Machine-learning estimates, not calculations

alpha-quartz silicon dioxide, complex of a substitutional Br impurity at the O site and F in an interstitial position (Br(O)–F(i)); surrogate hybrid DFT (HSE06); binding energy of the complex for EF = Ev + Eg/2 (energy cost of separating the pair) 2.19 eV
monoclinic HfZrO4 (hafnium zirconate) (Pc), complex of a substitutional Cd impurity at the Hf site and an O monovacancy (Cd(Hf)–V(O)), atomically ordered alloy; ML-estimated hybrid DFT (HSE06); binding energy of the complex for n-type limit, EF = Ec (energy cost of separating the pair) 0.76 eV
CuAu-I ordered As2GaIn (P-4m2), complex of a substitutional Ca impurity at the Ga site and a substitutional S impurity at the As site (Ca(Ga)–S(As)), atomically ordered alloy; surrogate hybrid DFT (HSE06); binding energy of the complex for (Ca(Ga)–S(As))^× formed from Ca(Ga)′ + S(As)^• (energy cost of separating the pair) 0.75 eV
4H-carborundum, complex of a substitutional Pt impurity at the C site and a Si monovacancy (Pt(C)–V(Si)); ML-estimated hybrid DFT (HSE06); binding energy of the complex for (Pt(C)–V(Si))^••• formed from Pt(C)^••• + V(Si)^× (energy cost of separating the pair) 5.64 eV
monoclinic InGaZnO4 (indium gallium zinc oxide) (P2/m), complex of a substitutional Mg impurity at the Ga site and N in an interstitial position (Mg(Ga)–N(i)), atomically ordered alloy; ML-predicted hybrid DFT (HSE06); binding energy of the complex for p-type limit, EF = Ev (energy cost of separating the pair) 1.23 eV
orthorhombic Si2N2O (disilicon dinitride oxide) (Cmc2_1), complex of a substitutional Se impurity at the N site and a substitutional W impurity at the Si site (Se(N)–W(Si)); ML-hybrid DFT (HSE06); binding energy of the complex for (Se(N)–W(Si))^• formed from Se(N)^• + W(Si)^× (energy cost of separating the pair) 0.68 eV
monoclinic hafnium dioxide (P2_1/c), Au hopping between interstitial positions, singly positive; ML-predicted hybrid DFT (HSE06); migration barrier 2.14 eV
wurtzite GaN (P63mc), Ca on Ga's site next to Si on N's site; ML-predicted hybrid DFT (HSE06) (remark: shallow levels aren't counted); ε(0/-1) − Ev 1.64 eV
Ge (germanium), complex of substitutional Zn and Cr in an interstitial position (Zn(Ge)–Cr(i)); ML-estimated hybrid DFT (HSE06); binding energy of the complex for EF = Ev + Eg/2 (energy cost of separating the pair) 1.21 eV
tetragonal HfSiO4 (hafnium orthosilicate) (I4_1/amd), complex of a substitutional Be impurity at the Hf site and a substitutional Sb impurity at the Hf site (Be(Hf)–Sb(Hf)); ML-hybrid DFT (HSE06) (remark: shallow levels aren't counted); ε(-1/-3) − Ev 4.79 eV
wurtzite beryllia, complex of a substitutional C impurity at the O site and a substitutional Sb impurity at the Be site (C(O)–Sb(Be)); ML-predicted hybrid DFT (HSE06); binding energy of the complex for p-type limit, EF = Ev (energy cost of separating the pair) -3.84 eV
MgO (magnesia), complex of a substitutional As impurity at the O site and a substitutional In impurity at the Mg site (As(O)–In(Mg)); ML-hybrid DFT (HSE06); binding energy of the complex for (As(O)–In(Mg))^••• formed from As(O)^•• + In(Mg)^• (energy cost of separating the pair) -0.76 eV
cubic yttrium(III) oxide, complex of a substitutional Lu impurity at the Y site and a substitutional P impurity at the Y site (Lu(Y)–P(Y)); ML-predicted hybrid DFT (HSE06); binding energy of the complex for (Lu(Y)–P(Y))^× formed from Lu(Y)^× + P(Y)^× (energy cost of separating the pair) 0.22 eV
wurtzite ZnO (P63mc), Ta on Zn's site next to interstitial H; estimated hybrid DFT (HSE06) (remark: shallow levels aren't counted); ε(+2/0) − Ev 2.45 eV
Si (elemental silicon), complex of substitutional Sb and Cu in an interstitial position (Sb(Si)–Cu(i)); surrogate hybrid DFT (HSE06) (remark: shallow levels aren't counted); ε(+1/0) − Ev 0.89 eV
cubic boron monoarsenide (F-43m), complex of a substitutional Ga impurity at the B site and a substitutional Si impurity at the As site (Ga(B)–Si(As)); surrogate hybrid DFT (HSE06); binding energy of the complex for n-type limit, EF = Ec (energy cost of separating the pair) -0.1 eV
m-zirconium oxide, complex of a substitutional Sr impurity at the Zr site and Li in an interstitial position (Sr(Zr)–Li(i)); ML-predicted hybrid DFT (HSE06) (remark: shallow levels aren't counted); ε(+1/-1) − Ev 1.16 eV
bixbyite indium sesquioxide (Ia-3), complex of a substitutional I impurity at the O site and H in an interstitial position (I(O)–H(i)); surrogate hybrid DFT (HSE06) (remark: shallow levels aren't counted); ε(+4/+2) − Ev 0.28 eV
β-trisilicon tetranitride, complex of a substitutional C impurity at the N site and a substitutional Y impurity at the Si site (C(N)–Y(Si)); estimated hybrid DFT (HSE06) (remark: shallow levels aren't counted); ε(0/-1) − Ev 2.24 eV
AlN (aluminium nitride), complex of a substitutional Lu impurity at the Al site and a substitutional O impurity at the N site (Lu(Al)–O(N)); ML-hybrid DFT (HSE06) (remark: shallow levels aren't counted); ε(0/-1) − Ev 4.94 eV
zinc-blende GeSi (F-43m), complex of a substitutional As impurity at the Ge site and a Si monovacancy (As(Ge)–V(Si)), atomically ordered alloy; ML-estimated hybrid DFT (HSE06) (remark: shallow levels aren't counted); Ec − ε(-2/-3) 0.01 eV
GaP (gallium(III) phosphide), complex of a substitutional N impurity at the P site and C in an interstitial position (N(P)–C(i)); ML-predicted hybrid DFT (HSE06); binding energy of the complex for (N(P)–C(i))^•• formed from N(P)^× + C(i)^•• (energy cost of separating the pair) 1.39 eV
hexagonal lanthanum(III) oxide (P-3m1), P hopping between interstitial positions, singly positive; estimated hybrid DFT (HSE06); migration barrier 1.12 eV
zinc-blende CdTe (F-43m), Ge on Cd's site next to In on Cd's site; ML-hybrid DFT (HSE06) (remark: shallow levels aren't counted); ε(+3/+1) − Ev 0.56 eV
beta-gallia, complex of a substitutional Si impurity at the Ga site and K in an interstitial position (Si(Ga)–K(i)); ML-predicted hybrid DFT (HSE06); binding energy of the complex for n-type limit, EF = Ec (energy cost of separating the pair) -0.36 eV
zinc-blende InP (F-43m), Sn on In's site next to interstitial Co; ML-hybrid DFT (HSE06) (remark: shallow levels aren't counted); Ec − ε(+2/+1) 0.06 eV
Al2O3 (R-3c), As migration by the interstitial mechanism, corundum, charge +1; ML-estimated DFT (r2SCAN); migration barrier 2.18 eV
hexagonal boron nitride, complex of Be in an interstitial position and Fe in an interstitial position (Be(i)–Fe(i)); ML-hybrid DFT (HSE06) (remark: shallow levels aren't counted); ε(+2/+1) − Ev 1.86 eV
zinc-blende ZnS (F-43m), Ag on Zn's site next to interstitial O; ML-predicted hybrid DFT (HSE06) (remark: shallow levels aren't counted); ε(-1/-3) − Ev 2.43 eV